Surrogate-model predictions

crystal & functional & remark & work of separation [J/m²] \\
\hline
Fm-3m NbN(100) on P-3m1 AgScSe2(10-12) & estimated r2SCAN+rVV10 & this method failed a lab check: work of separation & 1.24 \\
tetragonal MgH2(110)/orthorhombic Y3TaO7(110) & estimated r2SCAN+rVV10 & - & 1.4 \\
cubic TbAs(100)/cubic YSe(100) & estimated r2SCAN+rVV10 & - & 1.46 \\
trigonal Ti3O(10-10)/hexagonal Co(10-11) & estimated r2SCAN+rVV10 & - & 4.3 \\
trigonal Pd3P2S8(0001)/rhombohedral CrI3(0001) & estimated r2SCAN+rVV10 & - & 0.19 \\
I4/mcm Hf2Si(101) on Cmcm ScSi(010) & estimated r2SCAN+rVV10 & - & 2.23 \\
cubic TiTc(111)/orthorhombic Pd2B(101) & estimated r2SCAN+rVV10 & - & 4.44 \\
P42/mnm IrO2(100) on Cmcm NbB(001) & estimated r2SCAN+rVV10 & - & 4.98 \\